Estimates for ideal, clean interfaces

Zr (0001) [P6_3/mmc] on top of NaCl (100) [Fm-3m] / surrogate r2SCAN+rVV10 (remark: this method failed a lab check: work of separation) / ideal work of separation (W_sep): 0.5 J/m^2
Ti3SiC2 (0001) [P6_3/mmc] on top of TlErS2 (0001) [R-3m] / surrogate r2SCAN+rVV10 (remark: this method failed a lab check: work of separation) / ideal work of separation (W_sep): 1.5 J/m^2
CoSi2 (111) [Fm-3m] on top of TbZn (111) [Pm-3m] / surrogate r2SCAN+rVV10 / ideal work of separation (W_sep): 3 J/m^2
Sr2GeSe4 (100) [Ama2] on top of GaSb (110) [F-43m] / surrogate r2SCAN+rVV10 / ideal work of separation (W_sep): 0.6 J/m^2